Machine-learning estimates for known or invented materials

| compound | symmetry | method | predicted VBM–CBM gap [eV] |
|---|---|---|---|
| CoPdF6 | #2 | ML-HSE06 | 2.3 |
| CaCd2BeTe4 | Fm-3m | ML-HSE06 | 0.7 |
| LiNO3·3H2O | Cmcm | ML-HSE06 | 5.5 |
| CePu2AsN5 | #140 | ML-HSE06 | 0.1 |